Estimates for ideal, clean interfaces

{"formula": "cubic ErSb (100) on a cubic MgTe₂ (100) substrate", "xc": "ML-estimated r²SCAN+rVV10", "remark": "this method failed a lab check: work of separation", "work of separation W_sep [J/m2]": 0.6}
{"formula": "ZrSi2-type HfGe₂ (010) on a rock-salt MgO (100) substrate", "xc": "ML-estimated r²SCAN+rVV10", "remark": "this method failed a lab check: work of separation", "work of separation W_sep [J/m2]": 0.7}
{"formula": "cubic SnTe (100) on a trigonal PtS₂ (0001) substrate", "xc": "ML-estimated r²SCAN+rVV10", "work of separation W_sep [J/m2]": 0.4}
{"formula": "trigonal SrMg₂As₂ (101̄1) on an olivine-type Ca₂GeO₄ (100) substrate", "xc": "ML-estimated r²SCAN+rVV10", "work of separation W_sep [J/m2]": 0.9}